Surrogate-model predictions

ML-predicted r²SCAN+rVV10 gives α2-Ti3Al(10-10)/rock-salt InTe(110) an ideal work of separation of 2.3 J/m2.
ML-predicted r²SCAN+rVV10 gives cubic VH2(111)/bcc Li(100) an ideal work of separation of 1.31 J/m2.
ML-predicted r²SCAN+rVV10 gives cubic YPd3(111)/monoclinic MnPS3(001) (remark: this method failed a lab check: work of separation) an ideal work of separation of 1.37 J/m2.
ML-predicted r²SCAN+rVV10 predicts that α-Pa(101)/TiSi2-type RuAl2(111) (remark: this method failed a lab check: work of separation) has an ideal work of separation of 3.14 J/m2.
ML-predicted r²SCAN+rVV10 gives tetragonal CuAu(101)/β-Mo2N(001) an ideal work of separation of 2.81 J/m2.
ML-predicted r²SCAN+rVV10 predicts that orthorhombic Pt3Ge2(101)/orthorhombic Co2Si(100) has an ideal work of separation of 3.78 J/m2.
ML-predicted r²SCAN+rVV10 gives α-Ti3SiC2(0001)/B2 YAg(111) an ideal work of separation of 3.08 J/m2.
ML-predicted r²SCAN+rVV10 predicts that tetragonal Mo5Ge3(110)/zinc-blende ZnTe(110) (remark: this method failed a lab check: work of separation) has an ideal work of separation of 1.67 J/m2.
ML-predicted r²SCAN+rVV10 predicts that orthorhombic BiF3(101)/orthorhombic V2MoO8(010) has an ideal work of separation of 0.54 J/m2.
ML-predicted r²SCAN+rVV10 gives cubic BeSe(110)/hexagonal AlN(11-20) an ideal work of separation of 0.84 J/m2.
ML-predicted r²SCAN+rVV10 predicts that rhombohedral B13C2(01-12)/monoclinic HfZrO4(102) [ferroelectric hafnia (210)] (remark: this method failed a lab check: work of separation) has an ideal work of separation of 2.55 J/m2.
ML-predicted r²SCAN+rVV10 predicts that cubic HfRu(111)/hexagonal CdSe(11-20) (remark: this method failed a lab check: work of separation) has an ideal work of separation of 2.14 J/m2.
ML-predicted r²SCAN+rVV10 gives Pnnm Ti2Se(100) on Fm-3m Al(110) an ideal work of separation of 2.58 J/m2.
ML-predicted r²SCAN+rVV10 gives tetragonal TiAl3(101)/hexagonal MgTe(10-10) (remark: this method failed a lab check: work of separation) an ideal work of separation of 1.19 J/m2.
ML-predicted r²SCAN+rVV10 predicts that cubic MgAu(100)/orthorhombic Sb2S3(100) (remark: this method failed a lab check: work of separation) has an ideal work of separation of 1.67 J/m2.
ML-predicted r²SCAN+rVV10 predicts that tetragonal ZrSiS(001)/sulvanite-type Cu3VSe4(100) (remark: this method failed a lab check: work of separation) has an ideal work of separation of 0.58 J/m2.